{"formula": "Hg0.125Zn0.5Cd0.375S/Ge heterojunction on GaAs(001)", "xc": "ML-HSE06+SOC", "remark": "this method failed a lab check", "conduction-band edge of Ge above that of Hg0.125Zn0.5Cd0.375S [eV]": 0.32}
{"formula": "ZnxCd1−xSe (x = 0.375)/AlAs1−xSbx (x = 0.9375) heterojunction on InP(001)", "xc": "ML-HSE06+SOC", "remark": "this method failed a lab check", "conduction-band edge of AlAs0.0625Sb0.9375 above that of Zn0.375Cd0.625Se [eV]": 0.87}
{"formula": "Si1−xGex (x = 0.9375)/MgS1−xTex (x = 0.125) heterojunction on GaAs(110)", "xc": "ML-HSE06+SOC", "remark": "this method failed a lab check", "conduction-band edge of MgS0.875Te0.125 above that of Si0.0625Ge0.9375 [eV]": 0.43}
{"formula": "AlAs/Al0.9375Ga0.0625As0.25Sb0.75 heterojunction on GaAs(110)", "xc": "ML-HSE06+SOC", "remark": "this method failed a lab check", "conduction-band edge of Al0.9375Ga0.0625As0.25Sb0.75 above that of AlAs [eV]": -0.22}